Machine-learning estimates, not calculations

compound	method	work of separation [J/m²]
cubic GaAs (100)/orthorhombic PdP2O6 (010) interface	ML-predicted r²SCAN+rVV10	0.68